Q: What does ML-r2SCAN give for hexagonal Cr1 Hg3 S5(11-20) surface [No. 193]?
A: The surface energy is 0.22 J/m2.

Q: What does ML-r²SCAN+rVV10 give for GaAs(111)B/hexagonal ZnS(0001)A [4H polytype] (remark: this method failed a lab check)?
A: The work of separation is 1.86 J/m².

Task: estimate the ML-r²SCAN with HSE06's shift result for amorphous Ge28Sb17Se24Te31 (remark: a learned potential made the glass; this method failed a lab check).
Answer: predicted Tauc gap 0.71 eV

Q: What does ML-r2SCAN give for hexagonal Cu1 Ni4 Tb1 [No. 187] (remark: 4f levels left out)?
A: The predicted band gap is 0.00 eV.